Estimated by a model fitted to DFT

surrogate HSE06 predicts that the hydrogen interstitial adjacent to a sodium substitutional on hafnium in monoclinic HfO₂ (remark: shallow levels aren't counted) has a transition level above valence band (-2/-4) of 4.88 eV.